Surrogate-model predictions

Formula & Theory & Remark & Work of separation [J/m²] \\
\hline
LiPd(0001) covered by ScAl3(110) & ML-predicted r²SCAN+rVV10 & - & 3.36 \\
Bi2GeO5(100) covered by cubic LaAlO3(110) & ML-predicted r²SCAN+rVV10 & - & 1.25 \\
ZrGe(110) covered by HfRu(110) & ML-predicted r²SCAN+rVV10 & - & 3.06 \\
Cr5B3(001) covered by Dy(10-10) & ML-predicted r²SCAN+rVV10 & - & 3.99 \\
Co2FeSi(110) covered by Nb(100) & ML-predicted r²SCAN+rVV10 & - & 4.51 \\
Mn5Si3-type Ti5Si3(10−10)–Pb(001) interface & ML-predicted r²SCAN+rVV10 & this method has passed no lab check, and failed one on pairs that react & 1.5 \\
Ti3AlN(110) covered by TmIn3(111) & ML-predicted r²SCAN+rVV10 & - & 3.08 \\
Na3OCl(110) covered by NiB(010) & ML-predicted r²SCAN+rVV10 & this method failed a lab check: work of separation & 0.54 \\
Sc3InN(100) covered by Rh(110) & ML-predicted r²SCAN+rVV10 & - & 4.22 \\
LaAsTe(001) covered by Ti2AlN(0001) & ML-predicted r²SCAN+rVV10 & this method failed a lab check: work of separation & 2.33 \\
Fe3O4(111) covered by Ti3Al(20-21) & ML-predicted r²SCAN+rVV10 & - & 3.5 \\
C2/m Hf2Te(001) on Fd-3m ZrW2(100) & ML-predicted r²SCAN+rVV10 & - & 2.5 \\
CdTe(110) covered by CuInS2(110) & ML-predicted r²SCAN+rVV10 & - & 0.37 \\
P3121 GeO2(01-11) on I-42d CuGaTe2(110) & ML-predicted r²SCAN+rVV10 & - & 1 \\
rhombohedral MoS2(0001) covered by FePt(001) & ML-predicted r²SCAN+rVV10 & this method failed a lab check: work of separation & 1.8 \\
TmMg(100) covered by Fe(110) & ML-predicted r²SCAN+rVV10 & - & 3.15 \\
Al(111) on LiCl(001) (rock salt structure) & ML-predicted r²SCAN+rVV10 & this method failed a lab check: a work of adhesion's change between two substrates & 0.25 \\
Ti2O(0001) covered by PtTe(0001) & ML-predicted r²SCAN+rVV10 & - & 2.56 \\
rhombohedral InSe(0001) covered by CaF2(111) & ML-predicted r²SCAN+rVV10 & - & 0.32 \\
Si2N2O(110) covered by LuIr2(110) & ML-predicted r²SCAN+rVV10 & this method failed a lab check: work of separation & 2.39 \\
Sr3SiO(010) covered by In(101) & ML-predicted r²SCAN+rVV10 & this method failed a lab check: work of separation & 1.2 \\
ZnAl2S4(110) covered by Co2MnSi(110) & ML-predicted r²SCAN+rVV10 & this method failed a lab check: work of separation & 1.39 \\
cubic CuI(111)A covered by WSe2(0001) & ML-predicted r²SCAN+rVV10 & - & 0.2 \\
PrScO3(001) covered by VB2(10-11) & ML-predicted r²SCAN+rVV10 & this method failed a lab check: work of separation & 1.7 \\